Output of a DFT surrogate

With ML-r2SCAN+rVV10 with HSE06 band edges, we obtain for BaO (100) [Fm-3m] covered by NiAl (110) [Pm-3m] (remark: this method failed a lab check) a ΦBn of 0.55 eV.

With ML-r2SCAN+rVV10 with HSE06 band edges, we obtain for SiO2 (101) [P4_12_12] covered by LiPd (10-11) [P-6m2] (remark: this method failed a lab check) a ΦBn of 2.40 eV.